These calculated values have been blurred a little, so none is exact

approximate HSE06 gives titanium at a hafnium site next to a vacant hafnium site in monoclinic HfO2 (remark: the host may rearrange around Ti_Hf–v_Hf(0); the host may rearrange around Ti_Hf–v_Hf(-1); Ti_Hf–v_Hf can rearrange into a lower defect) a ε(0/-1) referenced to the valence band edge of 1.39 eV.